These calculated values have been blurred a little, so none is exact.

The metastable acceptor level (−1/0) below Ec that approximate HSE assigns to the H(i) defect in zinc-blende SiGe (#216, ordered alloy) is 0.6 eV.
For the Al(Ga)-S(O) complex in monoclinic Ga2O3 (remark: the host may rearrange around Al_Ga–S_O(+4)), approximate HSE gives the metastable transition level (+4/+5) below Ec as about 4.68 eV.
The table lists the approximate HSE metastable double acceptor level (−2/−1) below Ec for the Ge(Al)-Si(Al) complex in wurtzite AlN as about 0.1 eV.
Note on N on O's site next to P on Si's site in HfSiO4 (I41/amd) (remark: N_O–P_Si(-4) has rearranged away from the named sites; some electrons of N_O–P_Si(-4) may be the host's own): metastable transition level (−4/−3) below Ec with approximate HSE is 1.79 eV.
[approximate HSE] The metastable acceptor level (−1/0) below Ec for F on O's site next to a vacancy of Si in ZrSiO4 (I41/amd) (remark: F_O–v_Si can rearrange into a lower defect) is about 3.77 eV.
System: the N(O)-V(O) complex in cassiterite (SnO2); functional: approximate HSE; metastable transition level (+3/+4) below Ec: 2.3 eV.
Approximate HSE | F on O's site next to a vacancy of O in wurtzite ZnO (P63mc) | metastable double donor level (+1/+2) below Ec | 1.72 eV
For the metastable triple acceptor level (−3/−2) below Ec of the S(O)-N(i) complex in monoclinic HfO2 (#14) (remark: S_O–N_i(-3) may not be converged; S_O–N_i can rearrange into a lower defect; a level of S_O–N_i may be missing), approximate HSE yields about 1.9 eV.
If approximate HSE is used for As on N's site next to Cd on Ga's site in wurtzite GaN (P63mc) (remark: As_N–Cd_Ga(+3) can rearrange into a lower defect; As_N–Cd_Ga can rearrange into a lower defect), the resulting metastable triple donor level (+2/+3) below Ec is about 2.39 eV.
The approximate HSE value of the metastable acceptor level (−1/0) below Ec for the Al(Zr)-Al(Zr) complex in HfZrO4 (#7, ordered alloy) (remark: the host may rearrange around Al_Zr–Al_Zr(0)) is about 4.0 eV.
Our approximate HSE estimate of the metastable transition level (−4/−3) below Ec for the Ge(Al)-Zn(Al) complex in alpha-Al2O3 (remark: some electrons of Ge_Al–Zn_Al(-4) may be the host's own; Ge_Al–Zn_Al(-4) may not be converged) is about -0.1 eV.
In this work, the metastable donor level (0/+1) below Ec for the B(Si)-B(Si) complex in hafnon (HfSiO4) (remark: the host may rearrange around B_Si–B_Si(+1); a lower state of B_Si–B_Si(+1) may be missing; the host may rearrange around B_Si–B_Si(0)) at the approximate HSE level is 5.46 eV.
